Estimates, from a fitted model

Columns: ML-estimated fundamental band gap [eV]; ML-estimated high-frequency dielectric constant; ML-estimated incompressibility [gigapascals]; ML-estimated Debye temperature [K]
Sb3BrO4 2.90 4.97 28.7 215
CaH0.99Li0.01Cl (P4/nmm, tetragonal) 4.84 3.52 40.2 387
Zr0.99Ti0.01Br3 0.91 8.9 16.0 148
InHg4As1.13Br4.87 2.25 5.6 21.8 119
K3Si2HgSbO8 3.60 2.99 50.0 294
CeTlCdSe3 1.77 6.5 35.0 169
La2Ni2Se2O3 0.92 7.3 84 279
Ga5Te8Au 0.98 9.7 36.2 195
CdGa6Pb5S15 2.37 6.7 37.6 214
HgPSe0.85Nb0.15 1.13 11.5 40.1 174
Ba0.9Ca0.1Ta2V2O11 2.38 4.14 68 353
AlAs0.91Sb0.09 1.95 8.4 73 379
Fe6.66Mg0.168Ca0.112Si4O16 2.24 3.61 149 552
CsErSe4 1.72 6.4 32.0 178
GdMg0.01Mn0.99O3 1.24 5.7 170 437
Rb2In2SeS3 2.96 4.22 24.3 182
In0.06Ga0.94N 3.03 5.2 191 604
AsCoSeS 0.99 12.4 57 293
Cu2CdGeTe1.7Se2.3 1.03 10.5 59 216
CsCd(FeO2)3 2.12 4.29 90 349
RbSr2Zn3B3O10 3.43 2.82 68 349
Eu2Ge2O7 3.47 3.52 123 386
Y0.82Ho0.18V2BiO8 2.67 4.79 115 364
Ga0.05B0.95N (P63/mmc, hexagonal) 5.70 3.90 75 793
P4Rh2Se6S3 1.63 8.6 28.3 205
Sn0.99Li0.01S 1.13 13.8 35.5 222
Lu0.56Er0.44VO4 3.65 4.01 140 410
SnS0.05Se0.95 0.87 16.6 33.3 190
Lu2FeMnO6 1.25 5.0 175 420
PtHg2.25Cd0.75Se2Cl4 2.14 5.3 26.4 138
Cu1.9Ag0.1MoSe4 1.32 8.1 24.9 195
AgAl3Cs2Se6 2.85 4.23 20.1 159